{"compound": "ScIn2(BO3)3", "space_group": "C2/c", "system": "interstitial O", "method": "ML-r2SCAN+rVV10 with HSE06 band edges", "remark": "further charges may be stable", "transition level above valence band (0/-1) [eV]": 2.58}
{"compound": "Mg6S5Se", "space_group": "C2/m, #12", "system": "C_Se", "method": "ML-r2SCAN with HSE06 band edges", "remark": "further charges may be stable", "transition level above valence band (0/-1) [eV]": 1.32}
{"compound": "GaS", "space_group": "P63/mmc", "system": "N on S's site", "method": "ML-r2SCAN+rVV10 with HSE06 band edges", "remark": "further charges may be stable", "transition level above valence band (0/-1) [eV]": 0.58}
{"compound": "BaFe2O6Si", "space_group": "R-3, #148", "system": "N_O", "method": "ML-HSE06", "remark": "further charges may be stable", "transition level above valence band (0/-1) [eV]": 1.87}
{"compound": "AlLu5S9", "space_group": "P-1, #2", "system": "La_Lu", "method": "ML-DD-RSH-CAM", "remark": "further charges may be stable", "transition level above valence band (0/-1) [eV]": 3.43}
{"compound": "AgScSnSe3", "space_group": "Pnma", "system": "F on Se's site", "method": "ML-HSE06", "remark": "further charges may be stable", "transition level above valence band (0/-1) [eV]": 1.19}
{"compound": "In2Se3SnTe", "space_group": "P1, #1", "system": "P_Se", "method": "ML-HSE06", "remark": "further charges may be stable", "transition level above valence band (0/-1) [eV]": 0.24}
{"compound": "AlGePSr2", "space_group": "P21/m, #11", "system": "O_P", "method": "ML-HSE06", "remark": "further charges may be stable", "transition level above valence band (0/-1) [eV]": 0.80}